Estimated by a model fitted to DFT

| Compound | Symmetry | Case | Method | Remark | Result |
|---|---|---|---|---|---|
| α-GaN | - | F–vacancy defect pair (Fᵢ–V_N) | ML-HSE | shallow levels aren't counted | (2+/0) defect level above the top of the valence band 1.19 eV |
| rutile SnO2 | P42/mnm | interstitial Co next to interstitial Li | ML-estimated HSE | - | complex binding energy for neutral defects (positive means attraction) -0.21 eV |
| LiTaO3 | R3c | Ge migration by the interstitial mechanism, rhombohedral, charge +2 | estimated r²SCAN | - | migration barrier 1.55 eV |
| zinc-blende SiGe | F4̄3m, cubic | Na–Ta defect pair (Naᵢ–Ta_Si), an ordered alloy | surrogate HSE | - | complex binding energy for (Ta_Si–Naᵢ)⁰ formed from Ta_Si⁻ + Naᵢ⁺ (positive means attraction) 0.65 eV |